## Rb2Na2OsO6 (space group C2/m), Cl on O's site, in the growth that favours it most
ML-r2SCAN with HSE06 band edges results
remark: further charges may be stable
energy of defect formation with the Fermi level at the gap centre: 0.95 eV

## In2ZnSiP4 (space group Pc), Mg replacing Si (Mg_Si), Δμ at the growth limit of lowest defect ΔHf
ML-r2SCAN with HSE06 band edges results
remark: further charges may be stable
energy of defect formation with the Fermi level at the gap centre: 1.18 eV